Learned estimates of DFT results for materials that may not exist (not calculations)

FH9O2S7 (C2/c) by ML-r2SCAN+rVV10 shifted to the HSE06 gap → V-number 22.5